* Ba3Cu4Sr (P3m1): ML-r2SCAN+rVV10 density 4.6 g/cm³